Surrogate-model predictions

We ran estimated HSE06 on the nearest-neighbour pair of the B_Al substitutional defect and substitutional Hf on the Al site in alpha-Al2O3 and found that its complex binding energy with E_F at the conduction band's bottom is 1.87 eV.

When Ag on the Hf site paired with a Fe_i interstitial in monoclinic HfO2 is calculated with ML-HSE06, the defect-pair binding energy for Ag_Hf(-2) + Fe_i(+2) → Ag_Hf–Fe_i(0) is 2.98 eV.

When an interstitial Ni atom and Cl occupying one C site side by side in 4H-SiC is calculated with ML-HSE06, the energy released by the reaction Cl_C(+3) + Ni_i(0) → Cl_C–Ni_i(+3) is 0.24 eV.